- orthorhombic ordered GeTe0.5S0.5 (#26), (1 1 0) slab: ML-r2SCAN E_surf 0.1 J/m2